# Neural-network predictions

- Pr3WO6Cl3 (space group P63/m, No. 176), 300 K: ML-DFT (r2SCAN) lattice thermal conductivity without isotope scattering 3 W/(m K)
- Ru8CuMg (space group P2/m): ML-DFT (r2SCAN) formation energy per atom 0.0 eV atom⁻¹
- CaCoGa4 (space group Immm): ML-DFT (r2SCAN) bulk modulus 74 GPa
- HfH2 in contact with In2AsP (110): ML-DFT (r2SCAN) energy per unit interface area 0.7 J/m^2
- orthorhombic Mg2SiO4 (100) contacted by orthorhombic ScGe (001): ML-r²SCAN+rVV10 with HSE06 band edges (remark: this method failed a lab check) barrier height ΦBn 2.3 eV
- CaGeO3(001) surface (space group Pbca, No. 61), from the bulk band edges: ML-DFT (r2SCAN) ionization energy 6.6 eV
- Tc3Co (space group P63/mmc, No. 194): ML-DFT (r2SCAN) formation energy per atom 0.0 eV atom⁻¹
- In0.125Al0.3125Ga0.5625N/In0.0625Al0.1875Ga0.75N on GaN(0001): ML-HSE06 + spin-orbit coupling (remark: this method failed a lab check) valence-band offset (In0.125Al0.3125Ga0.5625N minus In0.0625Al0.1875Ga0.75N) 0.0 eV